Estimated by a model fitted to DFT

monoclinic Ga2O3, Y atom occupying a Ga site beside Ca in place of one Ga atom by surrogate HSE06 => binding energy, neutral complex from neutral partners 0.09 eV
3C-SiC, N on C's site next to interstitial Be by estimated HSE06 => binding energy at E_F = the valence band's top -1.11 eV
wurtzite GaN, Zn on Ga's site next to interstitial Cl by ML-estimated HSE06 => fixed-charge binding energy (q = -1) 0.55 eV
diamond cubic Si (space group Fd-3m), nearest-neighbor pair of a Li interstitial and interstitial H by surrogate HSE06 => neutral complex dissociation energy 1.59 eV
monoclinic HfO2 (space group P21/c), V_O vacancy next to a N atom at an interstitial site by ML-predicted HSE06 => pair binding energy at total charge +4 -0.22 eV
α-Al2O3 (space group R-3c), complex of a single Sn atom replacing Al and the Na interstitial at nearest-neighbour separation by ML-predicted HSE06 => complex binding energy, Sn_Al(+1) + Na_i(+1) → Sn_Al–Na_i(+2) -0.35 eV
quartz (SiO2) (space group P3221), complex of an interstitial Si atom and substitutional S on the O site at nearest-neighbour separation by ML-estimated HSE06 => stabilization energy of the pair in S_O(+1) + Si_i(+2) → S_O–Si_i(+3) -0.89 eV
HfZrO4 (space group Pc), Mg on Hf's site next to a vacancy of Zr, an ordered alloy by ML-estimated HSE06 => stabilization energy of the pair in Mg_Hf(-2) + v_Zr(-1) → Mg_Hf–v_Zr(-3) 0.24 eV